Approximate values from a learned model for possibly hypothetical materials (not calculations).

At the ML-PBEsol level, Ge3 In1 N2(10-11) surface (P6_3/mmc) shows a γ_surf of 0.74 J/m^2.